Estimates, from a fitted model

Columns: ML-estimated forbidden gap [electronvolts]; ML-estimated bulk modulus [GPa]; ML-estimated polycrystalline shear modulus [GPa]; ML-estimated melting point T_m [K]
Sn0.75Si0.25Se2 1.59 23.2 12.0 897
Sc2Si2Se7 1.70 36.4 19.6 1322
NaKHf2F11 (sodium potassium hafnium fluoride) 9.13 34.1 18.6 943
BaSrW3O8 (barium strontium tungsten oxide) 0.77 161 78 1946
ZnCu2P2O6 3.14 58 28.9 1053
Li6YB3Pb0.27O8.73 5.07 75 39.5 1311
Ca3Ge0.8Si0.2O (Imma) 0.82 67 43.8 1813
B0.98C0.02I3 3.26 7.4 3.96 322
Mg0.2Mn0.8SiN2 3.75 185 92 1916
cubic Cu0.13Ag0.87Br (copper silver bromide) (F-43m) 2.47 33.9 7.7 675
Ba4.92Tl0.08In4Te4S7 2.18 36.4 16.6 1247
InAlSb1.9Bi0.1 0.89 51 25.2 931
Ba4NdMnAs5O15 2.70 63 28.1 1310
EuFBr0.9H0.1 3.20 46.5 22.3 1213
BaB2O3F2 7.99 66 39.3 1132
Ba3CaO12Pt4 1.72 112 43.5 1635
KZn2B3O7 4.25 46.5 27.4 1214
Sm2S0.09O2.91 4.72 143 58 2412
Rb2ScCl5 5.15 16.2 9.0 942
Ge3O9Tl2 2.85 88 35.6 1208
Cs0.95Rb0.05HgCl3 (cesium rubidium mercury chloride) 2.93 31.0 12.0 687
Rb7Nd2PdI15 (rubidium neodymium palladium iodide) 1.82 11.4 5.5 779
B2Pb2O7 2.65 98 44.7 1149
K3.92Rb0.08CrP2O10 2.53 35.5 16.4 1004